Machine-learning estimates, not calculations

We ran ML-r²SCAN+rVV10 on a trigonal MgO2H2(0001)/orthorhombic PbBr2(001) stack and found that its interface separation energy is 0.24 J/m².

We ran ML-r²SCAN+rVV10 on a cubic Ir(111)/tetragonal W2B(211) stack and found that its interface separation energy is 5.79 J/m².

We ran ML-r²SCAN+rVV10 on R-3m PdCoO2(01-12) on Pnma LaYO3(100) (remark: this method failed a lab check: work of separation) and found that its interface separation energy is 1.74 J/m².

We ran ML-r²SCAN+rVV10 on an orthorhombic Pd3Te2(110)/tetragonal Tb2O2Te(101) stack (remark: this method failed a lab check: work of separation) and found that its interface separation energy is 1.13 J/m².

We ran ML-r²SCAN+rVV10 on Pm-3m HoRh(100) on I41/amd ScVO4(101) (remark: this method failed a lab check: work of separation) and found that its interface separation energy is 2.26 J/m².

When Sc(0001) on Mo2C(111) (ζ-Fe2N structure) is calculated with ML-r²SCAN+rVV10 (remark: this method has passed no lab check, and failed one on pairs that react), the work of interfacial separation per unit area is 3.91 J/m².

When Bi(0001)/SnO2(101) is calculated with ML-r²SCAN+rVV10 (remark: this method failed a lab check: a work of adhesion's change between two substrates), the work of interfacial separation per unit area is 0.68 J/m².

We ran ML-r²SCAN+rVV10 on Pd(001)/ZnO(11−20) (remark: this method failed a lab check: a work of adhesion's change between two substrates) and found that its work of interfacial separation per unit area is 1.54 J/m².

We ran ML-r²SCAN+rVV10 on Cu3Au(111)/TiN(110) (remark: this method has passed no lab check, and failed one on pairs that react) and found that its work of interfacial separation per unit area is 2.57 J/m².

When I4/mcm Ir3Si(110) on I4/mmm Dy2O2Te(102) is calculated with ML-r²SCAN+rVV10 (remark: this method failed a lab check: work of separation), the interface separation energy is 2 J/m².

We ran ML-r²SCAN+rVV10 on a hexagonal NdGa2(10-12)/tetragonal AgGaSe2(110) stack (remark: this method failed a lab check: work of separation) and found that its interface separation energy is 1.67 J/m².

When a hexagonal NbN(10-10)/tetragonal CuPN2(101) stack is calculated with ML-r²SCAN+rVV10 (remark: this method failed a lab check: work of separation), the interface separation energy is 1.69 J/m².

When a tetragonal MnAl(201)/monoclinic Y2MoO6(010) stack is calculated with ML-r²SCAN+rVV10 (remark: this method failed a lab check: work of separation), the interface separation energy is 1.77 J/m².

When I-42d ZnSnP2(100) on I4/mmm Sr2ZnN2(001) is calculated with ML-r²SCAN+rVV10, the interface separation energy is 0.89 J/m².

When a tetragonal CrO2(100)/orthorhombic RuB2(100) stack is calculated with ML-r²SCAN+rVV10, the interface separation energy is 2.63 J/m².

When an orthorhombic FeAl3Si2(001)/cubic Pt(100) stack is calculated with ML-r²SCAN+rVV10, the interface separation energy is 5.2 J/m².